None of the values below was calculated or measured; each is a machine-learned estimate of what the named method would yield. Some random noise has been added.

If ML-predicted r²SCAN+rVV10 is used for RuAl (110) bonded to Hf-ended orthorhombic perovskite-structured SrHfO3 (101) with a sheet density of 1.1e15 O atoms per cm² in between (remark: this method failed a lab check: a work of adhesion's change between two substrates), the resulting relaxed work of separation (cost per unit area of detaching the film, with the impurity on the more favourable face) is 1.6 J/m2.
For the Pt (001)/zircon-structured HfSiO4 (100) junction incorporating O at a coverage of 0.20 ML (remark: this method failed a lab check: a work of adhesion's change between two substrates), the work of separation expected from ML-predicted r²SCAN+rVV10 is about 1.4 J/m2.
We consider W (110) in contact with rock salt-structured TiC (110) across an interface containing 1.1e15 atoms/cm² of C (remark: this method has passed no lab check, and failed one on pairs that react), for which the ML-predicted r²SCAN+rVV10 relaxed separation work (lower of the values for leaving the impurity on the film or on the substrate) is 3.80 J/m2.
Density functional theory with ML-predicted r²SCAN+rVV10 puts the relaxed separation energy per unit area for Cr (110) on rock salt-structured MgO (110) with a sheet density of 8.0e14 F atoms per cm² where the two meet (remark: this method failed a lab check: a work of adhesion's change between two substrates) at about 1.60 J/m2.
